Estimates, from a fitted model

Table. ML-estimated band gap [eV].
Pr6N3ClO4 = 2.41
SrHo2Te4 = 1.52
Hg(ScS2)2 = 1.68
Mn2PN3 = 3.12
CdCuAs4S8 = 1.45
RbSbBi2S7 = 1.49
BaLaCuS3 = 2.38
monoclinic Lu2CdO4 (C2/m) = 4.04